At the ML-r2SCAN level, BaAu₂O₄ [I4₁/a] shows a mean linear thermal expansion at 300 K of 8.0 ppm/K. According to ML-DD-RSH-CAM, O vacancy in Zn2Al2Hf2O9 [Pbcn] (remark: further charges may be stable) has a transition level above valence band (0/-1) of 6.69 eV. At the ML-r2SCAN with HSE06 band edges level, interstitial Al in LaAl7N8 [Cm] (in the growth that favours it most) (remark: further charges may be stable) shows a formation energy with Fermi level in mid gap of 2.95 eV. At the ML-r2SCAN level, a V_{Hf}× center in Hf₆TcNi₅ [Cmmm] (Hf-rich) shows a formation energy of 2.16 eV. According to ML-RPBE, the (001) face of MnPt₅Ga [P4/mmm] has an adsorption energy of OOH by RPBE of 3.36 eV. At the ML-HSE06 + SOC level, Zn0.3125Cd0.6875Se/CdSe on Zn0.5Cd0.5Te(110) (remark: this method failed a lab check) shows an electron barrier from the first layer into the second of -0.01 eV. At the ML-r2SCAN level, BaMg₄In [Cmcm] shows an estimated band gap of 0.00 eV. At the ML-HSE06 + SOC level, In₀.₃₇₅Ga₀.₆₂₅As₀.₈₁₂₅Sb₀.₁₈₇₅/AlPSb (75% Sb) grown on InP(110) (remark: this method failed a lab check) shows a hole barrier from the first layer into the second of 0.05 eV. According to ML-r2SCAN with HSE06 band edges, interstitial Sr in Ra5SrO6 [C2/m] (in the growth that favours it most) (remark: further charges may be stable) has a formation energy with Fermi level in mid gap of 1.26 eV. According to ML-r2SCAN, KSr₂GaF₈ [I4/mmm] has a mean electron effective mass of 0.62 electron masses. According to ML-r2SCAN, β-CaAlF₅ (remark: without LO-TO splitting) has a highest zone-center phonon frequency of 707 cm⁻¹. At the ML-r2SCAN level, amorphous Si–Y–La–O (15.5 at.% Si, 14.4 at.% Y, 7 at.% La and 63.1 at.% O) (remark: a learned potential made the glass) shows a formation energy of -3.46 eV/atom. At the ML-G0W0 with spin-orbit coupling level, Yb2O2(CN2) [P-3m1] shows an estimated band gap of 3.75 eV. According to an ML model of a learned potential, amorphous La48Si44Al8 oxide has a density of 4.52 g/cm³. According to ML-r2SCAN+rVV10 with HSE06 band edges, a Li_{Hg} center in Cu₂HgSiTe₃Se [Cm] (remark: further charges may be stable) has a transition level above valence band (0/-1) of 0.02 eV. At the ML-r2SCAN level, the (100) face of PtBe₄Zn [F-43m] shows a work function of 4.56 eV. At the ML-r2SCANh level, Si₃BiSb₇O₁₈ [C2/m] shows a static dielectric constant of 18.0. At the ML-HSE06 + SOC level, InAlAs (6.25% In)/In₀.₅Al₀.₅As₀.₈₇₅P₀.₁₂₅ grown on GaAs(001) (remark: this method failed a lab check) shows a hole barrier from the first layer into the second of -0.31 eV. According to ML-r2SCAN, the (310) surface of Mg8PdBi2 [C2/m] has a work function of 3.70 eV. At the ML-PBEsol+U level, CeNbO₄ [I4₁/a] shows a static dielectric constant of 21.9. According to ML-r2SCAN, the (310) face of TbRh₂Ge₂ [I4/mmm] has a surface energy of 1.38 J/m². According to ML-r2SCAN+rVV10, Fm-3m CrN(100) on 6H SiC(10-10) (remark: this method failed a lab check) has a work of separation of 2.54 J/m². According to ML-r2SCAN, the (010) face of Cs₂SiBi₂ [Ibam] has an ionization potential of 2.43 eV. At the ML-r2SCAN level, the (40-41) face of KBa₂Sr₄Ca₂H₅S₇ [R3] shows a surface energy of 0.48 J/m².